Fe–O-terminated diamond(001) interface by ML-r²SCAN with HSE06 band edges (remark: this method failed a lab check) → Schottky barrier to the conduction band 3.27 eV
AuGa–GaAs(001) interface by ML-r²SCAN with HSE06 band edges (remark: this method failed a lab check) → Schottky barrier to the conduction band 0.80 eV
ScB12 on Si(001), with segregated Mo by ML-r²SCAN with HSE06 band edges (remark: this method failed a lab check) → Schottky barrier to the conduction band 0.38 eV
Hf2Au–AlGaN2(000-1) interface by ML-r²SCAN with HSE06 band edges (remark: this method failed a lab check) → Schottky barrier to the conduction band 1.30 eV